Estimated by a model fitted to DFT

Calculations on As on the O site paired with a Zr_Hf substitution in HfO2 [Pca21] with estimated HSE06 yield a binding energy (positive if they attract) (As_O(+3) + Zr_Hf(0) → As_O–Zr_Hf(+3)) of 0.13 eV.

With ML-predicted HSE06, we obtain for the first-neighbour pair formed by a single Cu interstitial and C on the Si sublattice in 4H-SiC (remark: shallow levels aren't counted) a transition level for +1/0 relative to the VBM of 1.96 eV.